Rough figures, taken from calculations and perturbed at random

beta-Ga2O3, Fe_Ga–Ge_Ga pair
functional: approximate HSE
transition level ε(0/+1) measured from the VBM: 2.8 eV

monoclinic HfO2, Vac_Hf–H_i pair
functional: approximate HSE
transition level ε(-3/-1) measured from the VBM: 2 eV

AlN, Ga_Al–Li_Al pair
functional: approximate HSE
transition level ε(-2/-1) measured from the VBM: 1.9 eV

alpha-Al2O3 (R-3c), Ge on Al's site next to Zn on Al's site
functional: approximate HSE
transition level ε(0/+1) measured from the VBM: 0.22 eV

hexagonal La2O3 (#164), C_La center
functional: approximate HSE
remark: C_La(-5) may not be converged; C_La can rearrange into a lower defect; the host may rearrange around C_La(-5); the host may rearrange around C_La(-4)
transition level ε(-5/-4) measured from the VBM: 4.67 eV

monoclinic ZrO2, Mg_Zr–Si_Zr pair
functional: approximate HSE
remark: the host may rearrange around Mg_Zr–Si_Zr(0)
transition level ε(-2/0) measured from the VBM: 1.42 eV

ZrHfO4 (#7), La_Zr–N_O pair, an ordered alloy
functional: approximate HSE
transition level ε(0/+1) measured from the VBM: 1.97 eV

wurtzite GaN (P63mc), Al on Ga's site next to Fe on Ga's site
functional: approximate HSE
transition level ε(-1/0) measured from the VBM: 2.68 eV

GaAs, Ga_As–Li_i pair
functional: approximate HSE
transition level ε(-1/0) measured from the VBM: -0.11 eV

MgO, B_Mg–Ti_Mg pair
functional: approximate HSE
remark: B_Mg–Ti_Mg can rearrange into a lower defect
transition level ε(-1/0) measured from the VBM: 6.21 eV

diamond (C), B_C–Vac_C pair
functional: approximate HSE
transition level ε(0/+1) measured from the VBM: 1.16 eV

β-Si3N4, O_N center
functional: approximate HSE
remark: the host may rearrange around O_N(-1); the host may rearrange around O_N(-3); some electrons of O_N(-3) may be the host's own
transition level ε(-3/-1) measured from the VBM: 5.2 eV

rutile SnO2 (#136), Nb_Sn–Vac_O pair
functional: approximate HSE
transition level ε(+1/+3) measured from the VBM: 2.39 eV

Si, Al_Si–C_i pair
functional: approximate HSE
remark: Al_Si–C_i(+1) can rearrange into a lower defect; Al_Si–C_i can rearrange into a lower defect
transition level ε(0/+1) measured from the VBM: 0.34 eV

alpha-quartz GeO2 (P3121), F on O's site next to a vacancy of O
functional: approximate HSE
transition level ε(-1/+1) measured from the VBM: 4.42 eV

ZnO, N_O–Na_Zn pair
functional: approximate HSE
remark: N_O–Na_Zn(+4) may not be converged
transition level ε(+2/+4) measured from the VBM: 0.05 eV